Formula; Symmetry; Case; Theory; Antisite pair formation energy (nearby sites) [eV]
CoIr; Pm-3m; Co and Ir on each other's sites, charge: 0; ML-DFT (r2SCAN); 0.21